Surrogate-model predictions for materials that may not exist:

Task: estimate the ML model of the study of a defect (r2SCAN, against HSE06's band edges) result for Ni on V's site in CaV2O6 (space group C2/m) (remark: further charges may be stable).
Answer: defect's formation energy in mid-gap, under the growth that favours it 3.97 eV

Task: estimate the ML-r2SCAN with HSE06 band edges result for a F monovacancy in AlBaFMg2O4 (space group I4/mcm) (in the growth that favours it most) (remark: further charges may be stable).
Answer: formation energy with Fermi level in mid gap 0.14 eV

Q: What does ML-r2SCAN with HSE06 band edges give for the In self-interstitial in AgInS2 (space group I-42d) (in the growth that favours it most) (remark: further charges may be stable)?
A: The formation energy with Fermi level in mid gap is 2.21 eV.

Task: estimate the ML model of the study of a defect (r2SCAN+rVV10, against HSE06's band edges) result for a Co interstitial in N2O (space group Pnma) (remark: further charges may be stable).
Answer: defect's formation energy in mid-gap, under the growth that favours it 4.26 eV

Q: What does an ML model of the study of a defect (r2SCAN, against HSE06's band edges) give for Al at the Ti position in O4SnTi (space group Cmmm) (remark: further charges may be stable)?
A: The defect's formation energy in mid-gap, under the growth that favours it is 0.57 eV.

Q: What does ML-r2SCAN with HSE06 band edges give for Tm at the Cd position in As4CdGa2Si (space group I-42m) (in the growth that favours it most) (remark: further charges may be stable)?
A: The formation energy with Fermi level in mid gap is 1.86 eV.

Task: estimate the ML-r2SCAN+rVV10 with HSE06 band edges result for O on the Sn site in O2Sn (space group P2_1/c) (in the growth that favours it most) (remark: further charges may be stable).
Answer: formation energy with Fermi level in mid gap 7.34 eV

Task: estimate the ML-r2SCAN+rVV10 with HSE06 band edges result for Cl on F's site in Ge3F8 (space group P21/c) (in the growth that favours it most) (remark: further charges may be stable).
Answer: formation energy with Fermi level in mid gap 0.63 eV

Q: What does ML-r2SCAN+rVV10 with HSE06 band edges give for Mg on the Cd site in Cd3MgSe4 (space group P-43m) (in the growth that favours it most) (remark: further charges may be stable)?
A: The formation energy with Fermi level in mid gap is 0.01 eV.

Task: estimate the ML-r2SCAN with HSE06 band edges result for Al at the Ge position in GeO2 (space group P3_121) (in the growth that favours it most) (remark: further charges may be stable).
Answer: formation energy with Fermi level in mid gap 1.46 eV

Task: estimate the ML-r2SCAN+rVV10 with HSE06 band edges result for S on the Cd site in Cd2NiS3 (space group Cc) (in the growth that favours it most) (remark: further charges may be stable).
Answer: formation energy with Fermi level in mid gap 1.94 eV

Q: What does an ML model of the study of a defect (r2SCAN, against HSE06's band edges) give for F on S's site in Ca4HfZr3S12 (space group R3) (remark: further charges may be stable)?
A: The defect's formation energy in mid-gap, under the growth that favours it is 0.38 eV.

Q: What does ML-r2SCAN with HSE06 band edges give for Li on Cd's site in Mg5CdO6 (space group C2/m) (in the growth that favours it most) (remark: further charges may be stable)?
A: The formation energy with Fermi level in mid gap is -0.99 eV.

Task: estimate the ML model of the study of a defect (r2SCAN, against HSE06's band edges, with one trapped carrier's self-interaction removed) result for a H interstitial in Al2GeMgN4 (space group I-42m) (remark: further charges may be stable).
Answer: defect's formation energy in mid-gap, under the growth that favours it 1.58 eV

Task: estimate the ML model of the study of a defect (r2SCAN, against HSE06's band edges, with one trapped carrier's self-interaction removed) result for a Li interstitial in HfO4Ti (space group P2_12_12) (remark: further charges may be stable).
Answer: defect's formation energy in mid-gap, under the growth that favours it -0.97 eV

Q: What does ML-r2SCAN with HSE06 band edges give for Al at the Zr position in CaO8V2Zr (space group I-4m2) (in the growth that favours it most) (remark: further charges may be stable)?
A: The formation energy with Fermi level in mid gap is 2.90 eV.

Task: estimate the ML-r2SCAN with HSE06 band edges result for Cl at the O position in GaO6Sc3 (space group R-3) (in the growth that favours it most) (remark: further charges may be stable).
Answer: formation energy with Fermi level in mid gap 1.84 eV

Task: estimate the ML-r2SCAN with HSE06 band edges result for Sr at the Ag position in Ag4CdS7Si2 (space group Cc) (in the growth that favours it most) (remark: further charges may be stable).
Answer: formation energy with Fermi level in mid gap 1.17 eV

Task: estimate the ML-r2SCAN with HSE06 band edges result for O at the P position in HgP2 (space group Pna2_1) (in the growth that favours it most) (remark: further charges may be stable).
Answer: formation energy with Fermi level in mid gap 1.95 eV

Q: What does an ML model of the study of a defect (r2SCAN, against HSE06's band edges) give for I at the Te position in Se3Si4Te5 (space group I-4c2) (remark: further charges may be stable)?
A: The defect's formation energy in mid-gap, under the growth that favours it is 1.57 eV.

Task: estimate the ML-r2SCAN+rVV10 with HSE06 band edges result for P on Cd's site in MgCdZnAsP (space group P3m1) (in the growth that favours it most) (remark: further charges may be stable).
Answer: formation energy with Fermi level in mid gap 1.76 eV

Task: estimate the ML-r2SCAN with HSE06 band edges result for Hf at the Nb position in corundum-type Mg4Nb2O9 (in the growth that favours it most) (remark: further charges may be stable).
Answer: formation energy with Fermi level in mid gap -0.20 eV

Q: What does an ML model of the study of a defect (r2SCAN, against HSE06's band edges) give for Zn on O's site in Ba3Y2O6 (space group I4/mmm) (remark: further charges may be stable)?
A: The defect's formation energy in mid-gap, under the growth that favours it is 0.55 eV.

Task: estimate the ML-r2SCAN+rVV10 with HSE06 band edges result for Cl at the S position in BS2 (space group P2_1/c) (in the growth that favours it most) (remark: further charges may be stable).
Answer: formation energy with Fermi level in mid gap 1.93 eV